Surrogate-model predictions (not calculations)

At the ML-r²SCAN level, CaAu11Si [No. 12] shows a width of the hyperbolic frequency range of 0.00 eV.
According to ML-r²SCAN+U, Sr2NiAsO6 [Fm-3m] has a vibrational free energy at 50 K of 58 meV per atom.
At the ML-r²SCAN level, SrTeO4 [No. 65] (at 300 kelvin) shows a LTC along the c-axis of 16 W m⁻¹ K⁻¹.
According to ML-r²SCAN, Hf2ZrNiRh2Al3 [No. 160] has a B of 161 GPa.
At the ML-r²SCAN+U shifted to the HSE06 gap level, NdTi2O5 [No. 55] (remark: 4f levels left out) shows an estimated absorption onset energy minus bandgap of 0.15 eV.
According to ML-r²SCAN+rVV10, Zr3Nb2Cr6Se17 [No. 12] has a C44 of 37 GPa.
According to ML-r²SCAN+rVV10, D019 Mg3Sn has a Young's modulus (Y) of 38 GPa.
According to ML-r²SCAN, SrCa5HfAs2P9 [No. 119] has a longitudinal elastic wave velocity (v_l) of 5.4 km s⁻¹.
At the ML-r²SCAN level, RbKLi2S2 [P4mm] (at 300 K) shows a median group velocity of heat-carrying phonons of 2.4 km s⁻¹.
At the ML-r²SCAN level, Sc4SiGePdRu5 [I4/mcm] shows a reflectivity at 650 nm of 49 %.
According to ML-r²SCAN, Mg2SnN [R-3m] has a reflectivity at 650 nm of 67 %.
At the ML-r²SCAN level, Ga2Pt9Cu [No. 123] shows a figure of merit ρ_0λ of 9 ×10⁻¹⁶ Ω m².
According to ML-r²SCAN+rVV10, Sr2HgS5 [No. 62] has a transverse contraction ratio of 0.28.
According to ML-r²SCAN, a neutral Ba vacancy in BaCu2Sb2 [P4/nmm] (Ba-rich) has a Δμ_tot of 0.0 μB.
According to ML-r²SCAN, Nb3N [No. 62] has a reflectivity at 650 nm of 58 %.
At the ML-r²SCAN+rVV10 level, K4PtP2S8 [No. 2] shows a universal elastic anisotropy index of 1.8.
At the ML-r²SCAN level, Ta6Nb2Pd3Pt [F-43m] shows a real permittivity ε′ at 633 nm of -3.
According to ML-r²SCAN, LuPt2B2C [No. 139] has a B of 219 GPa.
According to ML-r²SCAN+U, Pb2TePdO6 [No. 166] has an in-plane (ab) electron effective mass of 1.3 m_0.
At the ML-r²SCAN level, LiBeAl2Sb3 [No. 173] shows a C44 of 31 GPa.
According to ML-r²SCAN, BaTiFe12PoO20 [No. 5] has a ρ_calc of 5.4 g/cm3.
According to ML-r²SCAN+rVV10 shifted to the HSE06 gap, (N2H5)(N5) [P21/c] has a birefringence Δn at 589 nm of 0.21.
According to ML-r²SCAN, ScNb5Co2Si8C6 [Pmma] has a best-axis ρλ of 18 ×10⁻¹⁶ Ω m².
According to ML-r²SCAN, In2Au4Si [No. 12] has a DFT+SOC formation energy of -0.1 eV/atom.